# Learned estimates of DFT results for materials that may not exist

| crystal | method | remark | work of separation [J/m²] |
|---|---|---|---|
| CuZn(110) on Li-ended LiAlO2(101) (γ-LiAlO2 structure) | ML-r²SCAN+rVV10 | this method failed a lab check | 0.62 |